Machine-learning estimates, not calculations

| compound | functional | remark | work of separation (WoS) [J/m²] |
|---|---|---|---|
| Pm-3m CoGa(111) on Fm-3m HfO2(111) | ML-estimated r2SCAN+rVV10 | this method failed a lab check: work of separation | 1.43 |
| cubic GaN (110)/PbSe (110) interface | ML-estimated r2SCAN+rVV10 | - | 1.21 |